| crystal | symmetry | theory | refractive index n (λ = 589 nm) |
|---|---|---|---|
| Pb2Pu2TeSeF2 | P4mm | ML-r2SCAN shifted to the HSE06 gap | 3.54 |
| SrCa2TeRu2O9 | Cc | ML-r2SCAN shifted to the HSE06 gap | 2.91 |